Surrogate-model predictions for real and hypothetical materials.

When the interface of GaAs with Ga₀.₇₅Al₀.₂₅As on a (001) ZnSe₀.₃₁₂₅Te₀.₆₈₇₅ substrate is calculated with ML-HSE06 + SOC (remark: this method failed a lab check), the conduction-band offset (second layer minus the first layer) is 0.21 eV.
We ran ML-r²SCAN with HSE06 band edges on nitrogen at the sulfur position (N_S) in Al₂CS (P4̄m2, no. 115) (remark: further charges may be stable) and found that its transition level ε(0/−) measured from the VBM is 0.34 eV.
When Cs₄Au₇In₂ (R3̄m, no. 166) is calculated with ML-r²SCAN, the plasma frequency ωp is 2.24 eV.
We ran ML-r²SCAN on Nb₄PtSi(211) surface (P4/mcc, no. 124) and found that its r²SCAN adsorption energy of H is -1.10 eV.
When the In–Ge antisite pair in In₅Ge₄ (C2/m, no. 12) (charge: 0) is calculated with ML-r²SCAN, the antisite pair formation energy (nearby sites) is 0.35 eV.
When Hf₂Ti₃ZnB₈ (R3̄m, no. 166) is calculated with ML-r²SCAN, the enthalpy of formation is -0.91 eV/atom.
We ran ML-r²SCAN on the (110) surface of Ta2VSb (Ama2) and found that its ΔE_ads(NH₃) at the r²SCAN level is -1.32 eV.
When Ti₃GaSi₃W₄C₅(111) surface (P4/m, no. 83) is calculated with ML-GGA-PBEsol, the surface formation energy is 1.99 J/m².
When the interface of PbSn₀.₇₅Zr₀.₂₅O₃ with Ba₀.₅Pb₀.₅Hf₀.₂₅Ti₀.₇₅O₃ on a (001) GdScO₃ substrate is calculated with an ML model of a dielectric-dependent hybrid + SOC (remark: this method failed a lab check), the valence-band offset (first layer minus the second layer) is -0.05 eV.
When Y₄In₂O(111̄) surface (P2₁/m, no. 11) is calculated with an ML model of the study of adsorption in HSE06+D4 (starting from r²SCAN's structures), the COOH adsorption energy (HSE06+D4) is -2.94 eV.
When ScSiRh₂Sb₂ (Pmn2₁, no. 31) is calculated with ML-r²SCAN (remark: without LO-TO splitting), the maximum zone-center phonon frequency (no LO-TO splitting) is 352 1/cm.
We ran ML-r²SCAN+rVV10 on La₄Bi₂N (P2₁/m, no. 11) and found that its plasma frequency ωp is 1.54 eV.
We ran ML-r²SCAN+rVV10 on Cs₂ZrHgSe₂Br₆ (P2₁, no. 4) and found that its valence-band hole effective mass is 3.3 m0.
We ran ML-HSE06 + SOC on In0.9375Ga0.0625P0.5Sb0.5/In0.5625Ga0.4375As0.375P0.625 on In0.375Ga0.625As(001) (remark: this method failed a lab check) and found that its valence-band offset (first layer minus the second layer) is 0.79 eV.
When amorphous SiO₂/HfO₂ with a mixed-oxide dipole layer (50% Al, 50% Ta) is calculated with ML-r²SCAN (remark: a learned potential made the glass; this method failed a lab check; the HfO2 is largely crystalline), the ΔVth is 0.065 V.
We ran ML-r²SCAN with HSE06 band edges on the InGaP₂(001)/Nb₃Pt interface (remark: this method failed a lab check) and found that its n-type Schottky barrier is 0.76 eV.